a CsCl-type LiTl(110)/hexagonal Be(0001) stack was studied in ML-r2SCAN+rVV10 (remark: this method failed a lab check), where its work of separation W_sep equals 1.7 J/m^2. Pnna BiNbO4(110) on I-42d CuInS2(103) was studied in ML-r2SCAN+rVV10 (remark: this method failed a lab check), where its work of separation W_sep equals 0.9 J/m^2. a D03 Fe3Al(100)/cubic SrSe(100) stack was studied in ML-r2SCAN+rVV10 (remark: this method failed a lab check), where its work of separation W_sep equals 1.0 J/m^2. a δ-NbN(100)/cubic InP(110) stack was studied in ML-r2SCAN+rVV10 (remark: this method failed a lab check), where its work of separation W_sep equals 1.1 J/m^2. a tetragonal SrWO4(001)/rhombohedral Bi2Se3(0001) stack was studied in ML-r2SCAN+rVV10 (remark: this method failed a lab check), where its work of separation W_sep equals 0.3 J/m^2. an orthorhombic CsS(010)/pyrite-type PtAs2(100) stack was studied in ML-r2SCAN+rVV10 (remark: this method failed a lab check), where its work of separation W_sep equals 0.6 J/m^2. Within ML-r2SCAN+rVV10, a monoclinic MoO2(10-1)/cubic BP(100) stack (remark: this method failed a lab check) is found to have a work of separation W_sep of 2.4 J/m^2. Within ML-r2SCAN+rVV10, a cubic ScN(100)/cubic KBr(100) stack (remark: this method failed a lab check) is found to have a work of separation W_sep of 0.3 J/m^2. Within ML-r2SCAN+rVV10, a L12 NbIr3(100)/orthorhombic InGaN2(010) [wurtzite (10-10)] stack (remark: this method failed a lab check) is found to have a work of separation W_sep of 3.3 J/m^2. a trigonal CaMg2Sb2(0001)/orthorhombic PbZrO3(001) stack was studied in ML-r2SCAN+rVV10 (remark: this method failed a lab check), where its work of separation W_sep equals 1.4 J/m^2. Within ML-r2SCAN+rVV10, a PuBr3-type DyCl3(001)/cubic Ge(111) stack, fit 3 (remark: this method failed a lab check) is found to have a work of separation W_sep of 0.3 J/m^2. a hexagonal Hf(0001)/tetragonal LaOBr(001) stack was studied in ML-r2SCAN+rVV10 (remark: this method failed a lab check), where its work of separation W_sep equals 0.7 J/m^2. a bcc Ta(110)/cubic BP(110) stack was studied in ML-r2SCAN+rVV10 (remark: this method failed a lab check), where its work of separation W_sep equals 4.0 J/m^2. R-3m PdCoO2(01-12) on R-3c Al2O3(01-12) was studied in ML-r2SCAN+rVV10 (remark: this method failed a lab check), where its work of separation W_sep equals 1.6 J/m^2. a tetragonal TiAl3(001)/cubic LiBr(110) stack was studied in ML-r2SCAN+rVV10 (remark: this method failed a lab check), where its work of separation W_sep equals 0.6 J/m^2. Within ML-r2SCAN+rVV10, a tetragonal MnGa(001)/bcc W(100) stack, fit 3 (remark: this method failed a lab check) is found to have a work of separation W_sep of 4.7 J/m^2. Within ML-r2SCAN+rVV10, F-43m ZnSe(111)A on C2/m MgV2O6(001) (remark: this method failed a lab check) is found to have a work of separation W_sep of 0.6 J/m^2. a rock-salt MgO(100)/orthorhombic Ag2SeO4(011) stack was studied in ML-r2SCAN+rVV10 (remark: this method failed a lab check), where its work of separation W_sep equals 0.8 J/m^2. a pyrite-type CuS2(110)/rhombohedral KYS2(10-14) stack was studied in ML-r2SCAN+rVV10 (remark: this method failed a lab check), where its work of separation W_sep equals 0.6 J/m^2. Within ML-r2SCAN+rVV10, a cubic CaS(100)/monoclinic In6S7(001) stack (remark: this method failed a lab check) is found to have a work of separation W_sep of 0.5 J/m^2. a fcc Pt(110)/tetragonal Ba2ZrO4(001) stack was studied in ML-r2SCAN+rVV10 (remark: this method failed a lab check), where its work of separation W_sep equals 1.6 J/m^2. an α-Pt2Si(100)/trigonal TiS2(0001) stack was studied in ML-r2SCAN+rVV10 (remark: this method failed a lab check), where its work of separation W_sep equals 0.9 J/m^2. a hexagonal CdS(10-10)/cubic GaP(110) stack was studied in ML-r2SCAN+rVV10 (remark: this method failed a lab check), where its work of separation W_sep equals 0.6 J/m^2. Within ML-r2SCAN+rVV10, a hexagonal Ta5N6(0001)/orthorhombic CoB(210) stack (remark: this method failed a lab check) is found to have a work of separation W_sep of 3.2 J/m^2. a fcc Cu(111)/monoclinic LuNbO4(110) stack was studied in ML-r2SCAN+rVV10 (remark: this method failed a lab check), where its work of separation W_sep equals 0.9 J/m^2. a tetragonal BiOI(001)/Ruddlesden-Popper Ca3Ti2O7(100) stack was studied in ML-r2SCAN+rVV10 (remark: this method failed a lab check), where its work of separation W_sep equals 0.3 J/m^2. P42/mnm MgF2(110) on P63/mmc Lu(0001) was studied in ML-r2SCAN+rVV10 (remark: this method failed a lab check), where its work of separation W_sep equals 1.4 J/m^2. Within ML-r2SCAN+rVV10, a tetragonal BaO2(001)/orthorhombic Sr2Ge(001) stack (remark: this method failed a lab check) is found to have a work of separation W_sep of 1.6 J/m^2. Within ML-r2SCAN+rVV10, an orthorhombic NbB(001)/hexagonal Co(10-10) stack (remark: this method failed a lab check) is found to have a work of separation W_sep of 4.4 J/m^2. a cubic Gd3Ga5O12(110)/rhombohedral CsICl2(01-12) stack was studied in ML-r2SCAN+rVV10 (remark: this method failed a lab check), where its work of separation W_sep equals 0.8 J/m^2. a tetragonal HgCdTe2(100) [zincblende (110)]/cubic V3Sn(100) stack was studied in ML-r2SCAN+rVV10 (remark: this method failed a lab check), where its work of separation W_sep equals 1.8 J/m^2. Within ML-r2SCAN+rVV10, C2/c Cu6Sn5(001) on P3m1 CuScS2(11-20) (remark: this method failed a lab check) is found to have a work of separation W_sep of 1.0 J/m^2.